Rough figures, taken from calculations and perturbed at random.

The predicted E_F − E_v at the interface for cubic iron (110) on top of half-Heusler niobium iron antimonide (110) (remark: this method failed a lab check: a barrier's change between two metals on one substrate), using approximate r²SCAN+rVV10 with HSE06 band edges, is 0.95 eV.
The approximate r²SCAN with HSE06 band edges number for the E_F − E_v at the interface of Y5Si3 on c-BN(110) (remark: this method failed its lab check) is 3.53 eV.
Within approximate r²SCAN+rVV10 with HSE06 band edges, the E_F − E_v at the interface for orthorhombic IrGe (001) on top of fergusonite gadolinium niobate (010) (remark: this method failed a lab check: a barrier's change between two metals on one substrate; 4f levels left out) comes to 3.9 eV.
The approximate r²SCAN with HSE06 band edges functional places the E_F − E_v at the interface for Rh2Si on Si(001), with segregated Y (remark: this method failed its lab check) at about 0.46 eV.
Density functional theory with approximate r²SCAN+rVV10 with HSE06 band edges puts the E_F − E_v at the interface for Fd-3m YIr2(111) on P42/mnm GeO2(101) (remark: this method failed a lab check: a barrier's change between two metals on one substrate) at about 2.59 eV.
Evaluating the E_F − E_v at the interface for AuIn2 (111)/1L hafnium diselenide (remark: this method failed a lab check: a barrier's change between two contacts, against spectra) with approximate r²SCAN+rVV10 with HSE06 band edges gives 0.6 eV.
Approximate r²SCAN with HSE06 band edges puts the E_F − E_v at the interface for the aluminum arsenide (001)/VNi2Ga interface (remark: this method failed its lab check) at about 1.01 eV.
Approximate r²SCAN with HSE06 band edges | the gallium phosphide (110)/Ru2Si interface (remark: this method failed a lab check: a barrier's change between two contacts on one III–V crystal; this method failed a lab check: a barrier's change between two nitrides or other such compounds on Si or Ge) | E_F − E_v at the interface | about 1.0 eV
[approximate r²SCAN+rVV10 with HSE06 band edges] The E_F − E_v at the interface for cubic vanadium nitride (100) on top of cubic SnF3 (100) (remark: this method failed a lab check: a barrier's change between two metals on one substrate) is about 3.54 eV.
Within the approximate r²SCAN+rVV10 with HSE06 band edges approximation, the E_F − E_v at the interface for cubic YPd3 (110) on top of trigonal calcium magnesium nitride (10-11) (remark: this method failed a lab check: a barrier's change between two metals on one substrate) takes the value 1.45 eV.
The approximate r²SCAN+rVV10 with HSE06 band edges result for the E_F − E_v at the interface of P63/mmc Ta2GaC(0001) on P3121 GaPO4(0001) (remark: this method failed a lab check: a barrier's change between two metals on one substrate) is about 4.3 eV.
Checked the approximate r²SCAN with HSE06 band edges E_F − E_v at the interface for the β-Ga2O3 (100)/rhodium monotelluride interface (remark: this method failed its lab check) and got about 2.49 eV.
The approximate r²SCAN with HSE06 band edges value of the E_F − E_v at the interface for crystalline Pt3Ag on amorphous ZrO2 with 2 O/nm² between them (remark: a learned potential made the glass; doubtful) is 2.32 eV.
Property: E_F − E_v at the interface; system: ScGa on 6H-SiC(000-1) (remark: this method failed its lab check); approximate r²SCAN with HSE06 band edges value: about 2.08 eV.
For crystalline HfWN2 on amorphous Al2O3 with 4.5 O/nm² between them (remark: a learned potential made the glass; doubtful), we find the approximate r²SCAN with HSE06 band edges E_F − E_v at the interface to be 3.47 eV.
Next is the H-terminated diamond (110)/vanadium disilicide interface (remark: this method failed its lab check), where approximate r²SCAN with HSE06 band edges puts the E_F − E_v at the interface at 0.36 eV.
